Estimated by a model fitted to DFT

ML-estimated r2SCAN+rVV10 run on film of Sn(100) on KBr(110) (remark: this method failed a lab check: a work of adhesion's change between two substrates) finished: interfacial cleavage energy = 0.31 J/m²